# Machine-learning estimates for possibly hypothetical materials

ML-r2SCAN+rVV10 run on CaRb₃Cl₅ [I4/mcm] finished: effective mass of electrons in the (001) plane = 0.47 m₀
ML-r2SCAN meta-GGA run on Co2Rh3Pt3 [Pmmm] finished: μ0M = 0.766 T